1. largely disordered AlCa electrode on hafnium oxide: ML-DFT-r2SCAN (remark: a learned potential made the glass; this method failed a lab check) effective work function 3.28 eV
2. triclinic Cs2Co2PdS4 (P1): ML-DFT-r2SCAN hole mass 6.3 m_e
3. monoclinic Ac3AlSe6 (P2_1/c), (112)-oriented surface: ML-DFT-r2SCAN ionization energy 5.25 eV
4. SrPdIn (Pnma), (101) surface: ML-RPBE adsorption energy of H by RPBE -0.19 eV